{"formula": "tetragonal B1 Nb2 (103) surface", "sg": "I4/m", "xc": "ML-r2SCAN", "work function [eV]": 3.85}
{"formula": "rhombohedral Be5 La3 Tl1 (10-17) surface", "sg": "R-3m", "xc": "ML-r2SCAN+rVV10", "work function [eV]": 2.99}
{"formula": "CeRuIr", "sg": "Imma", "case": "(013) surface", "xc": "ML-r2SCAN", "work function [eV]": 3.37}
{"formula": "Zr8Ru2N5", "sg": "P-3m1", "case": "(10-10) surface", "xc": "ML-r2SCAN", "work function [eV]": 3.33}
{"formula": "BaGa3", "sg": "Pm-3m", "case": "(211) surface", "xc": "ML-r2SCAN", "work function [eV]": 2.85}
{"formula": "tetragonal Au4 Rh1 (110) surface", "sg": "I4/m", "xc": "ML-r2SCAN", "work function [eV]": 5.13}
{"formula": "trigonal Mg8 Ni5 Zn3 (0001) surface", "sg": "P-3", "xc": "ML-r2SCAN", "work function [eV]": 3.62}
{"formula": "tetragonal La15 Sc1 Y4 (112) surface", "sg": "P4/mmm", "xc": "ML-r2SCAN", "work function [eV]": 3.06}